Estimates, from a fitted model

# ML-estimated longitudinal sound velocity [km/s]
HgLi4I6: 2.22
BaAsO: 3.89
HgSr2Sb2 (P6_3/mmc): 3.27
TeAsP0.8Sb0.2: 3.33
CaSeNi2Sb2: 4.45
Sn2Ir2Ba: 3.55
Na3S2F15: 3.05
LiN4ReSr2: 4.72
TiMg2LaSbO8: 6.8
NiNb2C: 6.3
YGd2C: 3.65
MnBiSeO: 3.48
Zn2Si0.343Sn0.147In0.5Bi0.01: 4.00
ordered ZnSiAs1.5P0.5: 5.6
SnIBr: 2.25
Yb5In2O6: 4.29
Ge4Se: 3.74
Co3O: 5.8
Cr3Gd: 4.52